Machine-learning estimates, not calculations

compound	space group	system	functional	result
wurtzite AlN	-	N on Al's site next to Na on Al's site	ML-estimated HSE06	binding energy, neutral complex from neutral partners 3.63 eV
2H-MoS2	P63/mmc	Al_Mo-Se_S complex	ML-predicted HSE06	binding energy (positive if they attract) (Al_Mo(-1) + Se_S(0) → Al_Mo–Se_S(-1)) 0.05 eV
α-Al2O3	-	P_O-H_i pair	ML-estimated HSE06	binding energy associated with P_O(-1) + H_i(-1) → P_O–H_i(-2) -0.1 eV
monoclinic HfO2	-	nearest-neighbour configuration of Al occupying one Hf site and Lu at a site normally held by Hf	ML-estimated HSE06	charge-neutral pair binding energy 1.52 eV
4H-SiC	P63mc	Se atom occupying a C site beside an Ag_C substitution	ML-estimated HSE06	charge-conserving binding energy for Ag_C(-1) + Se_C(+2) → Ag_C–Se_C(+1) 1.19 eV
diamond cubic Si	Fd-3m	interstitial Co next to interstitial Ni	surrogate HSE06	binding energy (positive if they attract) (between neutral defects) 0.18 eV
InGaZnO4	P2/m	nearest-neighbor pair of an O vacancy and an As_Zn substitution, an ordered alloy	ML-estimated HSE06	stabilization energy of the pair in As_Zn(+1) + v_O(0) → As_Zn–v_O(+1) 0.71 eV
wurtzite GaN	-	interstitial Cl in the first coordination shell of Sn substituting for Ga	estimated HSE06	stabilization energy of the pair in Sn_Ga(+1) + Cl_i(-1) → Sn_Ga–Cl_i(0) 0.6 eV
SiGe, ordered as zinc blende (the real alloy is random)	-	substitutional Y on the Ge sublattice next to a Fe atom at an interstitial site	surrogate HSE06	charge-conserving binding energy for Y_Ge(-1) + Fe_i(+1) → Y_Ge–Fe_i(0) 0.73 eV
α-quartz SiO2	P3221	one Cu atom in an interstitial position in the first coordination shell of substitutional F on the O site	estimated HSE06	equilibrium binding energy at mid-gap 0.01 eV
bulk 2H-WS2	-	complex of Mg at a W site and an extra, interstitial F atom	ML-predicted HSE06	neutral binding energy 0.89 eV
cubic ZnS	-	Al on Zn's site next to Cu on Zn's site	surrogate HSE06	reaction energy gain for Al_Zn(+1) + Cu_Zn(0) → Al_Zn–Cu_Zn(+1) 0.14 eV
zinc-blende CdTe	-	1NN complex of Y substituting for Cd with substitutional La on the Cd site	estimated HSE06	binding energy with the Fermi level at the valence band's top -0.24 eV
zincite (ZnO)	-	Ge_Zn-Nb_Zn complex	ML-predicted HSE06	complex binding energy for total charge +4 -1.58 eV
rutile TiO2	P42/mnm	C_O-La_Ti complex	ML-HSE06	charge-neutral pair binding energy 2.48 eV
beta-Si3N4	P63/m	complex of the N vacancy and a Si vacancy	ML-estimated HSE06	binding energy when E_F lies at the valence band's top 2.78 eV
hexagonal La2O3	-	Zr on La's site next to interstitial Li	ML-predicted HSE06	binding energy of the +2 complex 0.28 eV
C	Fd-3m	S on C's site next to interstitial vanadium (V, which isn't a vacancy)	ML-HSE06	binding energy (positive if they attract) (S_C(0) + vanadium_i(0) → S_C–vanadium_i(0)) 3.15 eV
zinc-blende InP	-	Ga_P-S_P complex	surrogate HSE06	equilibrium binding energy at the valence band's top -0.28 eV
hexagonal GeO2	-	Cu on Ge's site next to interstitial Fe	ML-HSE06	binding energy (positive if they attract) (Cu_Ge(-1) + Fe_i(+1) → Cu_Ge–Fe_i(0)) 3.13 eV
Hf0.5Zr0.5O2 in hafnia's polar orthorhombic form, with Hf and Zr in alternate (001) planes	-	single B atom replacing Zr and one W atom in place of a host Zr atom side by side	ML-estimated HSE06	association energy for B_Zr(0) + W_Zr(+2) → B_Zr–W_Zr(+2) 0.57 eV
orthorhombic Si2N2O	-	complex of F occupying one O site and a single Mn atom replacing Si at nearest-neighbour separation	estimated HSE06	association energy for F_O(+1) + Mn_Si(-1) → F_O–Mn_Si(0) 1.88 eV
monoclinic ZrO2	P21/c	germanium on the zirconium site beside copper substituting for zirconium	ML-HSE06	binding energy in the neutral charge state 0.64 eV
β-Ga2O3	-	interstitial Ni and an interstitial Fe atom side by side	ML-predicted HSE06	binding energy (positive if they attract) (Fe_i(+2) + Ni_i(+2) → Fe_i–Ni_i(+4)) -1.19 eV